Learned estimates of DFT results for materials that may not exist (not first-principles results):

compound & theory & remark & dens. [g/cm^3] \\
\hline
amorphous Ca36Si27B22Al15 oxide & ML-r2SCAN+rVV10 & a learned potential made the glass & 2.67 \\
non-crystalline In$_{0.55}$Si$_{0.28}$W$_{0.17}$O$_{1.895}$ & ML-r2SCAN+rVV10 & a learned potential made the glass & 5.63 \\
amorphous Sn53Zr34Ge13 oxide & ML-r2SCAN+rVV10 & a learned potential made the glass & 5.91 \\
amorphous Ge25Si13Se62 & ML-r2SCAN+rVV10 & a learned potential made the glass & 3.99 \\
non-crystalline B$_{41}$Co$_{39}$P$_{20}$ & ML-DFT (r2SCAN) & a learned potential made the glass & 6.04 \\
amorphous Ta93W7 oxide & ML-r2SCAN+rVV10 & a learned potential made the glass & 7.30 \\
non-crystalline Ge$_{0.62}$Zr$_{0.32}$Nb$_{0.06}$O$_{2.03}$ & ML-r2SCAN+rVV10 & a learned potential made the glass & 4.42 \\
amorphous Cu49Y25Si19Al7 & ML-DFT (r2SCAN) & a learned potential made the glass & 5.91 \\
amorphous Co94Lu6 & ML-DFT (r2SCAN) & a learned potential made the glass & 9.31 \\
non-crystalline Ge$_{19}$S$_{11}$Se$_{70}$ & ML-r2SCAN+rVV10 & a learned potential made the glass & 3.94 \\
a-B$_{8}$Co$_{75}$Nb$_{17}$ & ML-DFT (r2SCAN) & a learned potential made the glass & 8.72 \\
non-crystalline Al$_{0.75}$Hf$_{0.14}$Ba$_{0.11}$O$_{1.515}$ & ML-r2SCAN+rVV10 & a learned potential made the glass & 4.49 \\
non-crystalline Si$_{0.46}$Hf$_{0.29}$La$_{0.25}$O$_{1.875}$ & ML-r2SCAN+rVV10 & a learned potential made the glass & 5.39 \\
non-crystalline Si$_{0.76}$B$_{0.18}$Zr$_{0.06}$O$_{1.91}$ & ML-r2SCAN+rVV10 & a learned potential made the glass & 2.30 \\
non-crystalline Ba$_{0.71}$Pb$_{0.29}$O & ML-r2SCAN+rVV10 & a learned potential made the glass & 6.32 \\
amorphous Ti51Zr49 & ML-DFT (r2SCAN) & a learned potential made the glass & 5.70 \\